Machine-learning estimates.

Mg$_2$Si (110) on Sm$_2$O$_2$Te (103) by ML-r2SCAN+rVV10 with HSE06 band edges (remark: 4f levels left out) => valence offset (film less substrate) 1.29 eV
BaF$_2$ (111) on SnNb$_2$O$_6$ (100) by ML-r2SCAN+rVV10 with HSE06 band edges => valence offset (film less substrate) -3.92 eV